Predictions of a model fitted to DFT for materials that may not exist:

ML-r²SCAN+rVV10 with HSE06 band edges predicts that Ti(0001) on GaPO4(01−12) (berlinite structure) has an electron barrier height of 2.13 eV.
ML-r²SCAN+rVV10 with HSE06 band edges gives Ni(001) on BaO-ended BaSnO3(001) (cubic perovskite structure) an electron barrier height of -0.28 eV.
ML-r²SCAN+rVV10 with HSE06 band edges predicts that Ga (010)/BaWO4 (101) (scheelite structure) has an electron barrier height of 2.83 eV.
ML-r²SCAN+rVV10 with HSE06 band edges predicts that Ir (111)/NaCl (001) (rock salt structure) has an electron barrier height of 3.63 eV.